Estimates from a network trained on simulations for known or invented materials (not simulated directly):

Crystal  Symmetry  Theory  Elastic constant (C66) [GPa]
ordered GeSe₁.₅S₀.₅  Cm  ML-r2SCAN+rVV10  2.0
intermetallic ScTi₂Fe  Immm  ML-r²SCAN  62.4
rubidium manganese oxide (RbMnO₄)  Pnma  ML-r²SCAN  8.1
intermetallic V₁₂Rh₃Ga  Pmmm  ML-r²SCAN  89.0